Predictions of a model fitted to DFT for materials that may not exist (not simulated directly).

With ML-PBEsol+U, we obtain for O<sub>6</sub>WZnZr in Pbcn, #60 an ε<sub>inf</sub> of 5.36.

Calculations on Ga<sub>2</sub>O<sub>2</sub>SnTe<sub>2</sub> in C2, #5 with ML-r2SCAN+rVV10 yield a predicted VBM–CBM gap of 1.13 eV.